| Formula | Symmetry | Case | Theory | Remark | Result |
|---|---|---|---|---|---|
| VGdOSe2 | C2/m | - | ML-r²SCAN | - | predicted band gap 0.00 eV |
| Nb3SbP6O24 | R3 | - | ML-r²SCAN | - | electron effective mass m* 8.5 m_0 |
| AlScMgO4 | Imma | Al and Sc on each other's sites, charge: 0 | ML-r²SCAN | - | ΔE for site exchange of a nearby atom pair 0.02 eV |
| Cu4InSn | F-43m | - | ML-r²SCAN | - | incompressibility 112 GPa |
| W3Ti gate electrode on amorphous Al2O3 | - | - | ML-r²SCAN | a learned potential made the glass; this method failed a lab check | metal gate effective work function 3.87 eV |
| ScSb/InP(110) contact | - | - | ML-r2SCAN with HSE06 band edges | this method failed a lab check | electron Schottky barrier 0.23 eV |
| V2Cr2AlLiO8 | Cmc21 | - | ML-r2SCAN+U+rVV10 | - | modulus of rigidity 86 GPa |
| BaCO3 | Pnma | F-for-O substitution, at the allowed chemical potentials that minimize its formation energy | ML-r2SCAN with HSE06 band edges | further charges may be stable | defect formation energy at mid-gap 2.08 eV |